Properties predicted by machine learning for known or invented materials (not calculations):

Calculations on 6H-SiC(000-1) with a rhodium dioxide overlayer with ML-r2SCAN with HSE06 band edges (remark: this method failed a lab check) yield an electron Schottky barrier of 2.0 eV.
Calculations on Lu2S3 (Fddd) with ML-r2SCAN+rVV10 yield a κ_L (avg., isotopically pure, 300 K, r2SCAN-BTE) of 5 W/m-K.